Surrogate-model predictions for known or invented materials (not first-principles results):

tantalum metal (Ta) (Im$\bar{3}$m), dilute Al dopant; ML-r²SCAN; impurity solution energy relative to its pure element: -0.41 eV
iridium (Ir) (Fm$\bar{3}$m), dilute Al dopant; ML-r²SCAN; impurity solution energy relative to its pure element: -1.69 eV
body-centered cubic elemental silver, dilute Au dopant; ML-r²SCAN; impurity solution energy relative to its pure element: -0.09 eV
bcc tungsten, dilute Cu dopant; ML-r²SCAN; impurity solution energy relative to its pure element: 1.63 eV
Mo (Im-3m), dilute In solute; ML-r²SCAN; impurity solution energy relative to its pure element: 0.84 eV
hafnium (Hf) (P6$_{3}$/mmc), dilute Se dopant; ML-r²SCAN; impurity solution energy relative to its pure element: -0.31 eV
zirconium (Zr) (P6$_{3}$/mmc), dilute Cu dopant; ML-r²SCAN; impurity solution energy relative to its pure element: 0.58 eV
ruthenium metal (Ru) (P6$_{3}$/mmc), dilute Ga dopant; ML-r²SCAN; impurity solution energy relative to its pure element: -0.06 eV